# Machine-learning estimates for possibly hypothetical materials

Al4AsP3 [#148] by ML-r2SCAN+rVV10 -> estimated band gap 1.7 eV